# Output of a DFT surrogate for known or invented materials (not first-principles results)

ScMgAuIn (No. 216); ML-r2SCAN; Debye temperature: 236 K
Ho4RhCd (No. 216); ML-r2SCAN; Debye temperature: 203 K